| Formula | Space group | Method | Remark | Result |
|---|---|---|---|---|
| CaGaAs (calcium gallium arsenide) | Pnma | ML-r2SCAN+rVV10 | - | optical reflectivity R at 450 nm 46.1 % |
| FeTi2F4 (iron titanium fluoride) | C2/m | ML-r²SCAN | - | elastic stiffness C13 40 GPa |
| Ni-Hf-Ga compound NiHfGa | P6_3/mmc | ML-r²SCAN | - | transverse contraction ratio 0.284 |
| RbKLiAs (rubidium potassium lithium arsenide) | P-3m1 | ML-r2SCAN+SOC | - | band gap Eg including spin-orbit coupling (r2SCAN) 0.82 eV |
| ScCo5Bi4 | P4/mmm | ML-r²SCAN | - | VLT (10 nm film) 21.9 % |
| La-In-Mg compound La3In2Mg | P-3m1 | ML-r²SCAN | - | λ_dip (reflectance) 607 nm |
| PtSi on top of O-terminated diamond (110) | - | ML-r2SCAN with HSE06 band edges | this method failed a lab check | p-type SBH 2.05 eV |
| Au9Be3Si4 | Ccce | ML-r²SCAN | - | cohesive energy per atom 3.84 eV atom⁻¹ |